Estimates, from a fitted model

Each compound, then its ML-estimated atomic volume [Å³]
KFeCuAs2O8 | 13.54
Si₁₃S₂Te₄O₁₂ | 20.5
NdCo4Si4 (P42/n) | 13.96
Li3TbF6 (Fm-3m) | 10.66
Mg₃Tm₄S₃O₁₈ | 11.66
BCl₄ | 26.2
NiTa₄S₈ | 17.47
NbKSiO₅ | 13.98
Ba₃Ga₁.₄₆Al₀.₅₄V₆H₆O₁₈ | 11.48
InCs₆P₃ | 38.5
Ta₃CsS₂O₁₂ | 15.22
Zn₇Cu₉Mn₃Dy₂ | 14.75
AlAs₃H₂O₁₀ | 11.29
O₇H₆N₂Cl | 10.42
NiYbGe | 17.26
CdB₅H₁₂NCl₃ | 11.83
Rb5Ni21Se23 | 20.7
lithium dimolybdate | 12.95
Gd4GaMg | 28.0
GaNaBa₂Ge₂ | 29.9
cubic SmSr₂SbO₆ (Fm-3m, no. 225) | 14.47
Cd2PO4F | 12.59
ScNaRb₂Cl₆ | 27.9
SiB₂H₁₀C₆F₆ | 10.39